| formula | symmetry | functional | remark | result |
|---|---|---|---|---|
| Ca1 Ge2 O7 V1 | C2, no. 5 | ML-r2SCAN+U | - | hole mass 12 m_e |
| ZnS/In0.0625Al0.9375As on GaAs(001) | - | ML-HSE06 with spin–orbit coupling | this method failed a lab check | electron barrier from the first layer into the second 0.1 eV |